# Neural-network predictions for materials that may not exist (not simulated directly)

[ML-DFT (r2SCAN)] TaCa gate on a-Al2O3 (remark: a learned potential made the glass): unrelaxed work of separation = 2.59 J/m^2
[ML-DFT (r2SCAN)] Re3W gate on a-Al2O3 (remark: a learned potential made the glass): unrelaxed work of separation = 2.39 J/m^2
[ML-DFT (r2SCAN)] CaIn gate on a-HfO2, interfacial oxygen 2 nm⁻² (remark: a learned potential made the glass): unrelaxed work of separation = 2.93 J/m^2
[ML-DFT (r2SCAN)] Tc3Al gate on a-Al2O3 (remark: a learned potential made the glass): unrelaxed work of separation = 1.93 J/m^2
[ML-DFT (r2SCAN)] crystalline HfN gate on a-Al2O3 (remark: a learned potential made the glass): unrelaxed work of separation = 1.11 J/m^2
[ML-DFT (r2SCAN)] TlW on amorphous HfSiO4 (remark: a learned potential made the glass): unrelaxed work of separation = 0.29 J/m^2
[ML-DFT (r2SCAN)] Ca3V on amorphous SiO2 (remark: a learned potential made the glass): unrelaxed work of separation = 3.11 J/m^2
[ML-DFT (r2SCAN)] crystalline TiWC2 gate on a-HfSiO4 (remark: a learned potential made the glass): unrelaxed work of separation = 0.92 J/m^2
[ML-DFT (r2SCAN)] In3Pt gate on a-HfO2 (remark: a learned potential made the glass): unrelaxed work of separation = 0.55 J/m^2
[ML-DFT (r2SCAN)] NiPd gate on a-Al2O3, interfacial oxygen 2 nm⁻² (remark: a learned potential made the glass): unrelaxed work of separation = 1.67 J/m^2
[ML-DFT (r2SCAN)] crystalline Ir3TaN4 gate on a-HfSiO4 (remark: a learned potential made the glass): unrelaxed work of separation = 0.99 J/m^2
[ML-DFT (r2SCAN)] Hf3Tl gate on a-Al2O3 (remark: a learned potential made the glass): unrelaxed work of separation = 1.95 J/m^2
[ML-DFT (r2SCAN)] Be3Pt on amorphous HfO2 (remark: a learned potential made the glass): unrelaxed work of separation = 3.46 J/m^2
[ML-DFT (r2SCAN)] Mo3Fe gate on a-ZrO2 (remark: a learned potential made the glass): unrelaxed work of separation = 2.96 J/m^2
[ML-DFT (r2SCAN)] largely disordered ScTc gate on a-HfO2, interfacial oxygen 7 nm⁻² (remark: a learned potential made the glass): unrelaxed work of separation = 4.03 J/m^2
[ML-DFT (r2SCAN)] crystalline Cu on amorphous ZrO2 (remark: a learned potential made the glass): unrelaxed work of separation = 0.84 J/m^2
[ML-DFT (r2SCAN)] crystalline MoTc gate on a-HfO2 (remark: a learned potential made the glass): unrelaxed work of separation = 2.55 J/m^2
[ML-DFT (r2SCAN)] Co3Ru gate on a-HfO2, interfacial oxygen 7 nm⁻² (remark: a learned potential made the glass): unrelaxed work of separation = 2.41 J/m^2
[ML-DFT (r2SCAN)] MnMo gate on a-HfO2 (remark: a learned potential made the glass): unrelaxed work of separation = 2.84 J/m^2
[ML-DFT (r2SCAN)] Zr3Al gate on a-HfO2 (remark: a learned potential made the glass): unrelaxed work of separation = 3.33 J/m^2
[ML-DFT (r2SCAN)] ZnSi gate on a-HfO2 (remark: a learned potential made the glass): unrelaxed work of separation = 1.47 J/m^2
[ML-DFT (r2SCAN)] Lu3Ni gate on a-Al2O3 (remark: a learned potential made the glass): unrelaxed work of separation = 3.91 J/m^2
[ML-DFT (r2SCAN)] CdTc gate on a-ZrO2 (remark: a learned potential made the glass): unrelaxed work of separation = 0.69 J/m^2
[ML-DFT (r2SCAN)] Sr3Ir gate on a-ZrO2, interfacial oxygen 2 nm⁻² (remark: a learned potential made the glass): unrelaxed work of separation = 3.02 J/m^2
[ML-DFT (r2SCAN)] NiGe gate on a-Al2O3 (remark: a learned potential made the glass): unrelaxed work of separation = 0.60 J/m^2
[ML-DFT (r2SCAN)] crystalline VC on amorphous HfO2 (remark: a learned potential made the glass): unrelaxed work of separation = 1.23 J/m^2
[ML-DFT (r2SCAN)] Mg3Rh gate on a-ZrO2 (remark: a learned potential made the glass): unrelaxed work of separation = 1.96 J/m^2
[ML-DFT (r2SCAN)] IrRh gate on a-ZrO2, interfacial oxygen 4.5 nm⁻² (remark: a learned potential made the glass): unrelaxed work of separation = 2.16 J/m^2
[ML-DFT (r2SCAN)] Pt3Ba on amorphous HfO2 (remark: a learned potential made the glass): unrelaxed work of separation = 1.78 J/m^2
[ML-DFT (r2SCAN)] MoV gate on a-Al2O3, interfacial oxygen 2 nm⁻² (remark: a learned potential made the glass): unrelaxed work of separation = 2.28 J/m^2
[ML-DFT (r2SCAN)] Ca3Sb on amorphous ZrO2 (remark: a learned potential made the glass): unrelaxed work of separation = 3.20 J/m^2
[ML-DFT (r2SCAN)] Hf3Ir on amorphous HfSiO4 (remark: a learned potential made the glass): unrelaxed work of separation = 2.87 J/m^2